# Approximate values from a learned model

the (101) YCN₂F surface [Pnma, #62] was studied in ML-r²SCAN, where its surface energy γ equals 0.71 J/m^2.
Mn7In2B8SeO28 [P1] was studied in ML-r2SCAN+U, where its effective mass of holes equals 7.1 m_e.
Sn₃Li₂Ra₃O₁₀ [Imma, #74] was studied in ML-r²SCAN (remark: without LO-TO splitting), where its highest optical phonon frequency at Γ equals 704 cm^-1.
(ZrO₂)₀.₆₃(SiO₂)₀.₃₇ glass was studied in ML-r2SCAN+rVV10 (remark: a learned potential made the glass), where its ΔE_form equals -3.37 eV/atom.